Approximate values from a learned model

* Cmce LaOS(201) on P63/mmc MoTe2(0001): ML-r²SCAN+rVV10 with HSE06 band edges VBO (LaOS relative to MoTe$_2$) 0.3 eV